{"formula": "AlSi8As", "sg": "R3m", "case": "(0001) surface", "xc": "ML-r2SCAN+rVV10", "surface energy [J/m2]": 1.6}
{"formula": "CeTiGe", "sg": "P4/nmm", "case": "(001) slab", "xc": "ML-r²SCAN", "surface energy [J/m2]": 0.7}
{"formula": "Ti3Nb3Sb2", "sg": "Pmm2", "case": "(100) slab", "xc": "ML-r²SCAN", "surface energy [J/m2]": 1.8}
{"formula": "Al5Sc7C14", "sg": "Cmcm", "case": "(401) slab", "xc": "ML-r²SCAN", "surface energy [J/m2]": 1.5}
{"formula": "BaYSn2Sb", "sg": "P4/nmm", "case": "(101) slab", "xc": "ML-r2SCAN+rVV10", "surface energy [J/m2]": 0.6}
{"formula": "BaSr2CaPt", "sg": "P4/mmm", "case": "(110) slab", "xc": "ML-r²SCAN", "surface energy [J/m2]": 0.5}
{"formula": "antiperovskite Y3AlC", "case": "(100) slab", "xc": "ML-r2SCAN+rVV10", "surface energy [J/m2]": 1.3}
{"formula": "CaMn2Co2Al2Si2", "sg": "P4mm", "case": "(001) slab", "xc": "ML-r²SCAN", "surface energy [J/m2]": 1.2}